MoO7SnSr3 (space group #4) by ML-r2SCAN meta-GGA => electronic permittivity 4.65
non-crystalline silicon yttrium aluminum oxide (Si0.61Y0.36Al0.03O1.805) by ML-r2SCAN meta-GGA (remark: a learned potential made the glass) => formation energy -3.24 eV/atom